Estimated by a model fitted to DFT

Al(100)/AlTi₄N₃(0001) was studied in ML-estimated r2SCAN+rVV10, where its work of separation equals 4.26 J/m².
Within ML-estimated r2SCAN+rVV10, Ti₂O(011̄1)/Nb₂Se(001) is found to have a work of separation of 1.97 J/m².
Within ML-estimated r2SCAN+rVV10, a Cu₃Au(111) coating on molybdenum disilicide-type WSi₂(101) (remark: this method has passed no lab check, and failed one on pairs that react) is found to have a work of separation of 3.07 J/m².
Mn₂Au(001)/ZnO(0001)B was studied in ML-estimated r2SCAN+rVV10 (remark: this method failed a lab check: work of separation), where its work of separation equals 2.61 J/m².